Output of a DFT surrogate for known or invented materials (not calculations).

Te$_{0.46}$Al$_{0.35}$As$_{0.19}$ glass; ML-r2SCAN+rVV10 (remark: a learned potential made the glass); volumetric mass density 4.7 g cm⁻³
HfN/InAs (100) stack; ML-r2SCAN; interface energy 1.1 J/m2
ZrIr2 on BAs(001); ML-r2SCAN; interface energy 1.0 J/m2
monoclinic NaGaSi$_{3}$Ag$_{2}$O$_{9}$ (P2/m), (111) surface; ML-r2SCAN; surface energy γ 0.8 J/m2